Estimates, from a fitted model

Columns: ML-estimated bulk modulus B [gigapascals]; ML-estimated θ_D [kelvin]; ML-estimated coefficient of thermal conductivity [W/(m K)]; ML-estimated enthalpy of formation ΔH_f [eV/at.]
Ge7Ru3 = 158 380 4.28 -0.25
PdCo0.94Ni0.06O2 = 224 480 150 -1.1
Au0.6Pd0.4Te2 = 49.7 180 1.39 -0.15
ScInCu = 89 320 26.6 -0.46
Ir2Se3 [Pbcn] = 142 290 6.2 -0.37
NdB2O4 = 141 520 4.02 -3.2
MgTiRh2Bi2 = 103 220 2.79 -0.47
Ba0.3Sr0.7MnO3 = 122 460 2.46 -2.6